Estimates for ideal, clean interfaces

According to ML-predicted r2SCAN+rVV10, NiAl (110) [Pm$\bar{3}$m] deposited on LaInO$_{3}$ (100) [Pnma] (remark: this method failed a lab check: work of separation) has a work of separation of 1.7 J m⁻². At the ML-predicted r2SCAN+rVV10 level, Ba (110) in contact with Zr-ended SrZrO$_{3}$ (101) (orthorhombic perovskite structure) (remark: this method failed a lab check: a work of adhesion's change between two substrates) shows a work of separation of 1.3 J m⁻². According to ML-predicted r2SCAN+rVV10, VRh$_{3}$ (100) [Pm$\bar{3}$m] deposited on HfSe$_{3}$ (101) [P2$_{1}$/m] (remark: this method failed a lab check: work of separation) has a work of separation of 3 J m⁻². At the ML-predicted r2SCAN+rVV10 level, Er (0001) [P6$_{3}$/mmc] deposited on WSi$_{2}$ (110) [I4/mmm] shows a work of separation of 3.7 J m⁻². According to ML-predicted r2SCAN+rVV10, Mo (111) [Im$\bar{3}$m] deposited on ZrS$_{2}$ (0001) [P$\bar{3}$m1] (remark: this method failed a lab check: work of separation) has a work of separation of 2 J m⁻². At the ML-predicted r2SCAN+rVV10 level, TiSe$_{2}$ (0001) [P$\bar{3}$m1] deposited on IrO$_{2}$ (100) [P4$_{2}$/mnm] shows a work of separation of 0.5 J m⁻². According to ML-predicted r2SCAN+rVV10, R-3m HgIn(10-14) on Fm-3m Cs2PtCl6(111) (remark: this method failed a lab check: work of separation) has a work of separation of 0.4 J m⁻². According to ML-predicted r2SCAN+rVV10, CuZn (110) in contact with BaF$_{2}$ (110) (fluorite structure) (remark: this method failed a lab check: a work of adhesion's change between two substrates) has a work of separation of 0.4 J m⁻². According to ML-predicted r2SCAN+rVV10, ZnSiN$_{2}$ (120) [Pna2$_{1}$] deposited on MgSiN$_{2}$ (120) [Pna2$_{1}$] has a work of separation of 4.9 J m⁻². At the ML-predicted r2SCAN+rVV10 level, HfMo$_{2}$ (110) [Fd$\bar{3}$m] deposited on TmAu (110) [Pm$\bar{3}$m] shows a work of separation of 3.2 J m⁻². At the ML-predicted r2SCAN+rVV10 level, Tc (0001) [P6$_{3}$/mmc] deposited on MgAu (110) [Pm$\bar{3}$m] shows a work of separation of 2.9 J m⁻². According to ML-predicted r2SCAN+rVV10, a K2PtCl6(100)/BaSiF6(10-10) stack has a work of separation of 0.5 J m⁻². According to ML-predicted r2SCAN+rVV10, BaNbO$_{3}$ (100) [Pm$\bar{3}$m] deposited on TiNiSn (110) [F$\bar{4}$3m] (remark: this method failed a lab check: work of separation) has a work of separation of 2 J m⁻². According to ML-predicted r2SCAN+rVV10, CdSnP$_{2}$ (101) [I$\bar{4}$2d] deposited on BaZnOS (110) [Cmcm] has a work of separation of 1 J m⁻². According to ML-predicted r2SCAN+rVV10, P4/mbm Ta3B2(111) on I41/amd Sn(110) has a work of separation of 2.7 J m⁻². At the ML-predicted r2SCAN+rVV10 level, TaSi$_{2}$ (0001) [P6$_{4}$22] deposited on Er (10$\bar{1}$1) [P6$_{3}$/mmc] shows a work of separation of 3.3 J m⁻².